Predictions of a model fitted to DFT for real and hypothetical materials.

| Formula | Symmetry | Functional | Predicted band gap Eg [eV] |
|---|---|---|---|
| Cu10Co4MnSn5S20 | I-4, tetragonal | ML-HSE | 1.56 |
| Sb2F9 | I-43m, cubic | ML-HSE | 3.75 |
| L21 Ru2TiGe | - | ML-HSE | 0.58 |
| C15H12O2 | P21, monoclinic | ML-HSE | 3.49 |
| FrLaZnTe3 | Cmcm, orthorhombic | ML-HSE | 2.25 |
| BeCaPN3 | Cc | ML-HSE | 4.95 |
| Li2Mg2Ge5O13 | P-1, triclinic | ML-HSE | 4.96 |
| Cs2AuH5 | I4mm, tetragonal | ML-HSE | 2.91 |
| Rb2H7P3O9 | P-1 | ML-HSE | 7.83 |
| RaY2F8 | C2/m, monoclinic | ML-HSE | 9.43 |
| InB4O7 | Pmn21, orthorhombic | ML-HSE | 1.84 |
| Cs2TlMnICl5 | P4/mmm, tetragonal | ML-HSE | 0.04 |
| SrGaAs4Au | Fddd, orthorhombic | ML-HSE | 0.32 |
| Cs2PbBr2Cl4 | I4/mmm, tetragonal | ML-HSE | 2.04 |
| PbIn2ZrO6 | C2, monoclinic | ML-HSE | 3.35 |
| PaIrO5 | C2/c, monoclinic | ML-HSE | 1.12 |
| FeHTi5O4 | C2/m, monoclinic | ML-HSE | 0.00 |
| Rb5AuI4 | I4/mmm, tetragonal | ML-HSE | 3.60 |
| ZnIn2SnN4 | I-42m | ML-HSE | 0.81 |
| Li2AgF6 | P42/mnm | ML-GW (G₀W₀@r2SCAN) | 3.08 |
| KAgCeF6 | P-3, trigonal | ML-HSE | 2.50 |
| In3GeTe4 | R-3m, rhombohedral | ML-HSE | 0.00 |
| Y14Ti2N9 | P4332, cubic | ML-HSE | 0.00 |
| Y2CoPdO6 | P21/c, monoclinic | ML-HSE | 2.48 |
| Ca3Cd3Cu2Te2O10 | P-1 | ML-HSE | 2.13 |
| C4H9CaCl2N3O11 | P-1, triclinic | ML-HSE | 5.20 |
| Ba2VSeF4·H2Se | C2/c, monoclinic | ML-HSE | 2.71 |
| Sc4Ga2O | Fd-3m, cubic | ML-HSE | 0.00 |
| Sn7SiO16 | Ia-3d | ML-HSE | 2.93 |
| ordered Mg0.25Zn0.75P2 | C2, monoclinic | ML-HSE | 1.94 |
| Ba3Be4Ge4B4O21 | P21, monoclinic | ML-HSE | 6.37 |
| CsYMnSe3 | Cmcm | ML-HSE06+D3 | 2.97 |